Surrogate-model predictions

ML-predicted r2SCAN+rVV10 predicts that a film of PdTe (10-10) on MgGeAs2 (110) (remark: this method failed a lab check: work of separation) has a W_sep of 0.94 J/m2.
ML-predicted r2SCAN+rVV10 gives a film of HfSi2 (010) on Mg3NF3 (100) (remark: this method failed a lab check: work of separation) a W_sep of 1.03 J/m2.
ML-predicted r2SCAN+rVV10 predicts that a film of VTc (100) on Ba2HfS4 (001) (remark: this method failed a lab check: work of separation) has a W_sep of 1.68 J/m2.
ML-predicted r2SCAN+rVV10 gives a film of ZrRu (110) on cubic CdS (100) (remark: this method failed a lab check: work of separation) a W_sep of 2.48 J/m2.